ML-r²SCAN gives CoZn3Mn3Sc6Hf4C5 [P4/mmm, no. 123] a predicted VBM–CBM gap of 0.0 eV. ML-r2SCAN+rVV10 gives MgGeBi2 [P2/m, no. 10] a predicted VBM–CBM gap of 0.0 eV. ML-r2SCAN+rVV10 gives C24H23CsO3 [P1] a predicted VBM–CBM gap of 3.4 eV. ML-r2SCAN+rVV10 gives Ac9Ge3N2O [Cccm, no. 66] a predicted VBM–CBM gap of 0.0 eV.